Estimates from a network trained on simulations (not calculations)

Calculations on orthorhombic Fe₃Al₂Si₄(010) on a monoclinic SrBi₂O₄(100) substrate with ML-r2SCAN+rVV10 yield an interface dipole of 1.88 eV. Calculations on cubic Cs₂TeBr₆(111) on a trigonal SiO₂(011̄1) substrate with ML-r2SCAN+rVV10 yield an interface dipole of -2.03 eV. With ML-r2SCAN+rVV10, we obtain for trigonal CaO₂H₂(0001) on an orthorhombic BaZnOS(010) substrate an interface dipole of -1.06 eV. Calculations on tetragonal GeO₂(110) on a monoclinic PbTi₃O₇(100) substrate with ML-r2SCAN+rVV10 yield an interface dipole of 1.06 eV. With ML-r2SCAN+rVV10, we obtain for body-centered cubic Li(111) on a hexagonal WSe₂(0001) substrate an interface dipole of -1.18 eV. With ML-r2SCAN+rVV10, we obtain for tetragonal Bi₂O₂Se(101) on a zircon-type HfSiO₄(110) substrate an interface dipole of -1.02 eV. Calculations on cuprite Cu₂O(110) on a rhombohedral SmSI(0001) substrate with ML-r2SCAN+rVV10 yield an interface dipole of 0.51 eV. With ML-r2SCAN+rVV10, we obtain for hexagonal Hf(0001) on a palmierite-type Ba₃P₂O₈(0001) substrate, coincidence cell 2 an interface dipole of 4.10 eV. Calculations on orthorhombic Bi₂TeO₅(100) on a kesterite-type Cu₂ZnGeTe₄(001) substrate with ML-r2SCAN+rVV10 yield an interface dipole of -1.33 eV. With ML-r2SCAN+rVV10, we obtain for orthorhombic K₂SO₄(001) on an α-CaF₂(111) substrate an interface dipole of -0.98 eV. Calculations on cubic RhSi(100) on a tetragonal SnO₂(100) substrate, coincidence cell 2 with ML-r2SCAN+rVV10 yield an interface dipole of -1.44 eV. Calculations on cubic ScNiBi(110) on a scheelite HfGeO₄(112) substrate with ML-r2SCAN+rVV10 yield an interface dipole of -0.94 eV. Calculations on cubic K₂Se(111) on a monoclinic AlGa₃N₄(010) [wurtzite (11-20)] substrate with ML-r2SCAN+rVV10 yield an interface dipole of -2.44 eV. With ML-r2SCAN+rVV10, we obtain for cubic Ca(111) on a B1 MgO(100) substrate an interface dipole of 1.66 eV. Calculations on hexagonal Hf(101̄0) on a monoclinic B₄C(010) substrate with ML-r2SCAN+rVV10 yield an interface dipole of -0.38 eV. With ML-r2SCAN+rVV10, we obtain for rhombohedral CaCN₂(112̄0) on a tetragonal Ag₄SiO₄(110) substrate an interface dipole of -0.38 eV. Calculations on tetragonal Zr₃Si(100) on a cubic ZnTe(100) substrate, coincidence cell 2 with ML-r2SCAN+rVV10 yield an interface dipole of -1.21 eV. Calculations on anti-K2NiF4-type Ca₄Bi₂O(001) on a tetragonal CuGaS₂(110) substrate with ML-r2SCAN+rVV10 yield an interface dipole of -1.11 eV. With ML-r2SCAN+rVV10, we obtain for wolframite-type InNbO₄(010) on a hexagonal GaN(101̄0) substrate an interface dipole of -0.43 eV. With ML-r2SCAN+rVV10, we obtain for inverse perovskite Ti₃AlN(110) on a tetragonal ZnGeP₂(100) substrate an interface dipole of -1.14 eV. With ML-r2SCAN+rVV10, we obtain for monoclinic La₂Si₂O₇(001) on an orthorhombic InGaN₂(110) [wurtzite (10-10)] substrate an interface dipole of -0.24 eV. Calculations on cubic KZnF₃(100) on a tetragonal Ba₂CaWO₆(110) substrate with ML-r2SCAN+rVV10 yield an interface dipole of 1.63 eV. Calculations on hexagonal MoN(101̄0) on an orthorhombic CsO(011) substrate with ML-r2SCAN+rVV10 yield an interface dipole of 2.70 eV. With ML-r2SCAN+rVV10, we obtain for hexagonal AlB₂(101̄1) on an orthorhombic MgTi₂O₅(001) substrate an interface dipole of 1.10 eV. Calculations on cubic SrF₂(110) on an orthorhombic OsAs₂(001) substrate, coincidence cell 2 with ML-r2SCAN+rVV10 yield an interface dipole of -1.70 eV. Calculations on Fm-3m LiCl(100) on Fd-3m Ge(110), fit 2 with ML-r2SCAN+rVV10 yield an interface dipole of -0.27 eV. With ML-r2SCAN+rVV10, we obtain for cubic KCl(100) on a tetragonal AgInS₂(110) substrate, coincidence cell 2 an interface dipole of -1.63 eV. Calculations on P63/mmc MoS2(0001) on I-42d ZnGeP2(101) with ML-r2SCAN+rVV10 yield an interface dipole of 0.05 eV. Calculations on cubic BaF₂(111) on a cubic ZnTe(111)B substrate, coincidence cell 2 with ML-r2SCAN+rVV10 yield an interface dipole of -1.02 eV. With ML-r2SCAN+rVV10, we obtain for orthorhombic Cu₃Ge(100) on an orthorhombic Bi₂S₃(100) substrate an interface dipole of 0.42 eV. Calculations on tetragonal XeF₂(101) on a trigonal Te(101̄0) substrate with ML-r2SCAN+rVV10 yield an interface dipole of 0.66 eV. With ML-r2SCAN+rVV10, we obtain for hexagonal BaAgSb(101̄0) on an orthorhombic PbO(100) substrate an interface dipole of 0.40 eV.